Machine-learning estimates, not calculations

rhombohedral YOF (space group R$\bar{3}$m, No. 166), Ru$_{i}$ migration, charge state +4 / ML-estimated r2SCAN / migration barrier: 2.6 eV
zinc-blende BAs (space group F$\bar{4}$3m, No. 216), Ru$_{i}$ migration, charge state +1 / ML-estimated r2SCAN / migration barrier: 2.11 eV